Machine-learning estimates, not calculations

1. monoclinic hafnium(IV) oxide (space group P2₁/c, #14), Naᵢ–C_O: ML-predicted HSE binding energy of the complex for neutral pair from neutral constituents (energy cost of separating the pair) 3.25 eV
2. hafnium zirconate (HfZrO₄) (space group Pc, #7), Ta_Hf–Ba_Hf, alloy with ordered site occupancy: ML-HSE binding energy of the complex for Ba_Hf²⁻ + Ta_Hf⁻ → (Ba_Hf-Ta_Hf)³⁻ (energy cost of separating the pair) -0.06 eV
3. rutile SnO2 (space group P42/mnm), Ge on Sn's site next to interstitial Li: surrogate HSE binding energy of the complex for neutral pair from neutral constituents (energy cost of separating the pair) 0.18 eV
4. diamond cubic Si (space group Fd-3m), Al on Si's site next to interstitial Mn: estimated HSE binding energy of the complex for neutral pair from neutral constituents (energy cost of separating the pair) 1.69 eV
5. 4H-SiC (space group P63mc), B on Si's site next to Se on C's site: ML-predicted HSE binding energy of the complex for B_Si⁻ + Se_C⁰ → (B_Si-Se_C)⁻ (energy cost of separating the pair) 1.28 eV
6. wurtzite gallium mononitride, Zr_Ga–Al_Ga: ML-predicted HSE binding energy of the complex for Al_Ga⁰ + Zr_Ga⁺ → (Al_Ga-Zr_Ga)⁺ (energy cost of separating the pair) 0.01 eV
7. indium gallium zinc oxide (InGaZnO₄) (space group P2/m, #10), Y_In–Mg_In, alloy with ordered site occupancy: surrogate HSE binding energy of the complex for n-type limit, E_F = E_c (energy cost of separating the pair) 0.06 eV
8. theta-aluminum(III) oxide, Sb_Al–Ga_O: ML-predicted HSE binding energy of the complex for p-type limit, E_F = E_v (energy cost of separating the pair) -3.1 eV